Read every value below as a machine-learned estimate of what the stated method would give, not as a calculation or measurement. Some random noise has been added.

The surrogate DFT (r2SCAN) interfacial segregation energy for the a-La2O3/germanium(100) heterointerface hosting one Pd atom in an interstitial position (remark: an idealized interface; a learned potential made the glass) is -0.9 eV.
In the case of one In atom in place of a host Si atom at the interface of silicon(100) with an overlayer of Mo3Ge (A15) (remark: an idealized interface), the interface segregation energy (referenced to the dopant inside the semiconductor, negative if the best interface site attracts it) from surrogate DFT (r2SCAN) is -1.3 eV.
The surrogate DFT (r2SCAN) functional places the segregation energy (best interface site versus semiconductor bulk, negative values favour pile-up) for In substituting for Si at the boundary between silicon(111) and a film of Ni3Ge (remark: an idealized interface) at -1.1 eV.
In this work, the segregation energy for the W interstitial at the interface of silicon(110) with an overlayer of indium (remark: an idealized interface) at the surrogate DFT (r2SCAN) level is about -1.18 eV.
Surrogate DFT (r2SCAN) predicts the segregation energy (final minus initial energy as the dopant leaves the semiconductor interior for the best interface site) for one B atom in place of a host Si atom at the interface that silicon(100) forms with Ni3Ge (remark: an idealized interface) to be -1.4 eV.
In the surrogate DFT (r2SCAN) description of one H atom in an interstitial position at the buried interface of Pd3B-covered silicon(100) (remark: an idealized interface), the segregation energy per dopant atom is -0.9 eV.
For a system consisting of the W interstitial at the vanadium disilicide/germanium(111) interface (remark: an idealized interface), the surrogate DFT (r2SCAN) minimum segregation energy (interface minus semiconductor interior, at the most favourable site) is about -3.9 eV.
Method: surrogate DFT (r2SCAN); property: segregation energy (final minus initial energy as the dopant leaves the semiconductor interior for the best interface site); structure: the rhodium germanide/SiGe(110) interface with In occupying one Si site (remark: an idealized interface); value: -1.3 eV.
Next is a single Pt interstitial in the interfacial region of YRh/silicon(100) (remark: an idealized interface), where surrogate DFT (r2SCAN) puts the bulk-to-interface transfer energy (dopant energy at the best interface site minus that in the semiconductor) at -2.3 eV.
